crystal  symmetry  case  functional  WF [eV]
Sr2SnO2Hf(001)  P4/mmm  -  ML-DFT-r2SCAN  2.50
Sc4Ru3Rh(112)  I4/mmm  -  ML-DFT-r2SCAN  3.66
Ti6RhP2  P-62m  (21-30) surface  ML-r2SCAN+rVV10  3.79
BaFe3As3  P21/m  (111) surface  ML-DFT-r2SCAN  3.87